Approximate values from a learned model for materials that may not exist (not calculations).

Task: estimate the ML-HSE06+SOC result for the junction between InAs and Al$_{0.5625}$Ga$_{0.4375}$As$_{0.125}$Sb$_{0.875}$ on CdSe$_{0.5}$Te$_{0.5}$(001) (remark: this method failed a lab check).
Answer: valence band discontinuity ΔE$_v$ (positive if higher in InAs) -0.3 eV

Task: estimate the ML-r2SCAN meta-GGA result for AlGd$_3$O$_6$ (Cmc2$_1$).
Answer: predicted band gap 4.6 eV

Task: estimate the ML-r2SCAN meta-GGA result for CdO$_7$V$_3$ (Pnma).
Answer: hole effective mass m$_h$* 14 mₑ

Task: estimate the ML-r²SCAN+rVV10 result for amorphous Si$_{0.69}$Al$_{0.24}$B$_{0.07}$O$_{1.53}$N$_{0.21}$ (remark: a learned potential made the glass).
Answer: volumetric mass density 2.4 g cm⁻³

Task: estimate the ML-r2SCAN meta-GGA result for amorphous Ta43Sc33As24 oxide (remark: a learned potential made the glass).
Answer: predicted E$_g$ including tail states 3.7 eV

Q: What does ML-HSE06 hybrid DFT give for Cu$_2$MoNaNb$_3$O$_{12}$ (I4mm)?
A: The ε$_{inf}$ is 5.5.

Q: What does ML-r²SCAN+rVV10 with HSE06 band edges give for cubic Nb$_3$Ge(111)/β-TeO$_3$(10-11) (remark: this method failed a lab check)?
A: The Schottky barrier height for electrons is -0.4 eV.

Task: estimate the ML-r²SCAN with HSE06 band edges result for Zr vacancy in Fe2ZrSi (Fm-3m) (in the growth that favours it most) (remark: further charges may be stable).
Answer: formation energy (E$_F$ = E$_g$/2) 2.0 eV

Task: estimate the ML-r²SCAN+rVV10 result for Ba3ScIn (Pmc21).
Answer: compression modulus 17 GPa

Task: estimate the ML-r2SCAN meta-GGA result for the (0001) surface of V2In6C (R-3m).
Answer: WF 4.0 eV

Task: estimate the ML-r2SCAN meta-GGA result for the N$_4$Ti$_2$VY(10-10) surface (P6$_3$/mmc).
Answer: surface energy 1.6 J/m²

Task: estimate the ML-r2SCAN meta-GGA result for Ag$_3$Cu$_9$Ir$_3$Ti$_2$ (I4/mmm).
Answer: compression modulus 170 GPa

Task: estimate the ML-r²SCAN+rVV10 result for Br$_2$F$_3$PSr$_2$ (P3m1).
Answer: hole effective mass m$_h$* 2.4 mₑ

Task: estimate the ML-r²SCAN+rVV10 result for Pnma Ca2Ge(100) on Pnma Sb2S3(100) (remark: this method failed a lab check).
Answer: interface separation energy 1.4 J/m²

Task: estimate the ML-r²SCAN+U result for Cu2ZnTi2Ta2O12 (P1).
Answer: elastic shear modulus 81 GPa

Task: estimate the ML-r²SCAN+rVV10 with HSE06 band edges result for tetragonal TiAl$_3$(001)/cubic CsPbBr$_3$(100) (remark: this method failed a lab check).
Answer: Schottky barrier height for electrons 0.5 eV

Task: estimate the ML-r²SCAN and r²SCAN+rVV10 result for CaRa$_5$Te$_6$ (C2/m).
Answer: low-frequency dielectric constant 12

Q: What does ML-r²SCAN+rVV10 give for the V(110)/Y$_2$Si$_2$O$_7$(111) interface (remark: this method failed a lab check)?
A: The work of interfacial separation per unit area is 1.9 J/m².

Q: What does ML-r2SCAN meta-GGA give for the MgPdSn(10-10) surface (P-62m)?
A: The WF is 4.1 eV.

Q: What does ML-r²SCAN+rVV10 give for a rhombohedral Sr$_2$NI(10-11)/cubic GaAs(110) junction (remark: this method failed a lab check)?
A: The interface separation energy is 0.3 J/m².

Task: estimate the ML-r²SCANh result for Ag$_2$NaSrTe$_3$ (P2$_1$/c).
Answer: low-frequency dielectric constant 14

Task: estimate the ML-r2SCAN meta-GGA result for Cr in Mo at 600 K.
Answer: Gibbs energy of GB segregation -0.4 eV

Task: estimate the ML-r²SCAN+U result for LaO$_8$Sb$_2$Sc (P-1) (remark: without LO-TO splitting).
Answer: highest optical phonon frequency at Γ 765 1/cm

Task: estimate the ML-r2SCAN meta-GGA result for the AsGePo$_2$Zr$_2$(130) surface (Cmcm).
Answer: WF 4.4 eV

Task: estimate the ML-r2SCAN meta-GGA result for Hg$_2$S$_4$Sn (Cmmm) (remark: without LO-TO splitting).
Answer: highest optical phonon frequency at Γ 327 1/cm

Q: What does ML-r²SCAN+rVV10 give for two-layer TaFeTe$_3$ (remark: this method failed a lab check)?
A: The separation work is 0.33 J/m².

Task: estimate the ML-DFT (PBEsol) result for Ru4Ni2Ag7Cu2Ge2Si (P4/mmm).
Answer: elastic shear modulus 58 GPa

Q: What does ML-r²SCAN+rVV10 with HSE06 band edges give for the Ag(111)/BaF$_2$(111) interface?
A: The Schottky barrier height for electrons is 3.6 eV.

Task: estimate the ML-r²SCAN+rVV10 result for the (11-20) surface of Li5I4Br (P3m1).
Answer: surface energy 0.2 J/m²

Q: What does ML-BEEF-vdW, on RPBE's structures give for the (010) surface of Ta2MoAs (Cmcm)?
A: The OH adsorption energy (BEEF-vdW) is -0.9 eV.

Task: estimate the ML-r²SCAN+rVV10 result for BaCu2SnSe4 (I222) (at 300 K).
Answer: isotope-pure lattice thermal conductivity (LTC) 1.0 W/m·K

Task: estimate the ML-r²SCAN+rVV10 with HSE06 band edges result for I-42d CuInSe2(110) on Fm-3m HfO2(111).
Answer: valence band discontinuity ΔE$_v$ (positive if higher in CuInSe$_2$) 2.8 eV